a LaCu2(10-11)/KSmS2(10-14) stack was studied in ML-r²SCAN+rVV10 with HSE06 band edges (remark: this method failed a lab check; 4f levels left out), where its electron barrier equals 0.37 eV.
Within ML-r²SCAN+rVV10 with HSE06 band edges, Fm-3m Au(111) on F-43m BP(100) (remark: this method failed a lab check) is found to have an electron barrier of 1.27 eV.
a Lu(0001)/Bi2Se3(0001) stack was studied in ML-r²SCAN+rVV10 with HSE06 band edges (remark: this method failed a lab check), where its electron barrier equals -0.57 eV.
Within ML-r²SCAN+rVV10 with HSE06 band edges, a CoSi2(111)/KMgF3(100) stack (remark: this method failed a lab check) is found to have an electron barrier of 4.64 eV.
a SrSn2As2(0001)/CaNb2O4(010) stack was studied in ML-r²SCAN+rVV10 with HSE06 band edges (remark: this method failed a lab check), where its electron barrier equals 1.98 eV.
a CrB(010)/Ca3BiN(100) stack was studied in ML-r²SCAN+rVV10 with HSE06 band edges (remark: this method failed a lab check), where its electron barrier equals 0.66 eV.
an IrO2(101)/MoO3(100) stack was studied in ML-r²SCAN+rVV10 with HSE06 band edges (remark: this method failed a lab check), where its electron barrier equals 0.32 eV.
an YB12(100)/SrCO3(001) stack was studied in ML-r²SCAN+rVV10 with HSE06 band edges (remark: this method failed a lab check), where its electron barrier equals 1.60 eV.
a HfRu(100)/Ca4As2O(001) stack was studied in ML-r²SCAN+rVV10 with HSE06 band edges (remark: this method failed a lab check), where its electron barrier equals 0.33 eV.
Pm-3m YPt3(110) on Fm-3m KBr(100) was studied in ML-r²SCAN+rVV10 with HSE06 band edges (remark: this method failed a lab check), where its electron barrier equals 1.93 eV.
a Cu(100)/BaSiF6(10-10) stack was studied in ML-r²SCAN+rVV10 with HSE06 band edges (remark: this method failed a lab check), where its electron barrier equals 3.85 eV.
Within ML-r²SCAN+rVV10 with HSE06 band edges, an IrGe(001)/BaS3(100) stack (remark: this method failed a lab check) is found to have an electron barrier of 1.30 eV.
Within ML-r²SCAN+rVV10 with HSE06 band edges, a Ti5Si3(0001)/PbBi2S4(001) stack, coincidence cell 2 (remark: this method failed a lab check) is found to have an electron barrier of -0.24 eV.
a ScGe(111)/cubic ZnS(100) stack, coincidence cell 2 was studied in ML-r²SCAN+rVV10 with HSE06 band edges (remark: this method failed a lab check), where its electron barrier equals 1.60 eV.
P63/mmc MnSb(10-10) on I4/mmm Ca4Bi2O(001) was studied in ML-r²SCAN+rVV10 with HSE06 band edges (remark: this method failed a lab check), where its electron barrier equals 1.00 eV.
Within ML-r²SCAN+rVV10 with HSE06 band edges, a CrB(010)/BaF2(111) stack (remark: this method failed a lab check) is found to have an electron barrier of 2.20 eV.
I4/mmm Y2BiO2(101) on P-3m1 Nd2O3(0001), fit 2 was studied in ML-r²SCAN+rVV10 with HSE06 band edges (remark: this method failed a lab check; 4f levels left out), where its electron barrier equals 1.57 eV.
Within ML-r²SCAN+rVV10 with HSE06 band edges, a ScPt3(111)/hexagonal Si3N4(0001) stack (remark: this method failed a lab check) is found to have an electron barrier of 4.50 eV.
a RuO2(101)/LaYO3(100) stack was studied in ML-r²SCAN+rVV10 with HSE06 band edges (remark: this method failed a lab check), where its electron barrier equals 3.81 eV.
Within ML-r²SCAN+rVV10 with HSE06 band edges, Fd-3m LiGa(110) on Pnma SrSnO3(010) (remark: this method failed a lab check) is found to have an electron barrier of 0.10 eV.
Within ML-r²SCAN+rVV10 with HSE06 band edges, Pm-3m SmRh(111) on I-43m Li3NbO4(110) (remark: this method failed a lab check; 4f levels left out) is found to have an electron barrier of 0.93 eV.
P63/mmc Ru(10-11) on R-3m AgScO2(0001) was studied in ML-r²SCAN+rVV10 with HSE06 band edges (remark: this method failed a lab check), where its electron barrier equals 2.68 eV.
Within ML-r²SCAN+rVV10 with HSE06 band edges, an Ir3Si4(100)/BaS(100) stack (remark: this method failed a lab check) is found to have an electron barrier of 0.56 eV.
Within ML-r²SCAN+rVV10 with HSE06 band edges, P4/nmm CuMnAs(100) on I-42d CuAuO2(110) (remark: this method failed a lab check) is found to have an electron barrier of 0.35 eV.